ML estimates for materials that may not exist

ML-DFT-r2SCAN run on Ba3CaMg2N4 (P6/mmm) finished: strongest infrared line's intensity = 3167 km/mol
ML-DFT-r2SCAN run on Ag2CaSiSe4 (I-4) finished: strongest infrared line's intensity = 668 km/mol